ML estimates for possibly hypothetical materials (not first-principles results).

When Na3MoO4Cl (P4/nmm, no. 129) is calculated with ML-DFT (r2SCAN), the linear pressure coefficient of E_g is 5 meV/GPa.